Learned estimates of DFT results for real and hypothetical materials:

With ML-r²SCAN+rVV10, we obtain for BL VO(OH)2 (remark: this method failed a lab check) an interfacial work of separation of 0.933 J m⁻².
Calculations on BL GeSeTe with ML-r²SCAN+rVV10 (remark: this method failed a lab check) yield an interfacial work of separation of 0.286 J m⁻².
Calculations on BL Nb3TeCl7 with ML-r²SCAN+rVV10 (remark: this method failed a lab check) yield an interfacial work of separation of 0.235 J m⁻².
Calculations on bilayer BaSb2Cl12 with ML-r²SCAN+rVV10 (remark: this method failed a lab check) yield an interfacial work of separation of 0.214 J m⁻².
Calculations on bilayer PdTe3 with ML-r²SCAN+rVV10 (remark: this method failed a lab check) yield an interfacial work of separation of 0.568 J m⁻².
With ML-r²SCAN+rVV10, we obtain for BL ReO3F (remark: this method failed a lab check) an interfacial work of separation of 0.289 J m⁻².
Calculations on bilayer GeSb2S4 with ML-r²SCAN+rVV10 (remark: this method failed a lab check) yield an interfacial work of separation of 0.304 J m⁻².
Calculations on BL SnTeS with ML-r²SCAN+rVV10 (remark: this method failed a lab check) yield an interfacial work of separation of 0.267 J m⁻².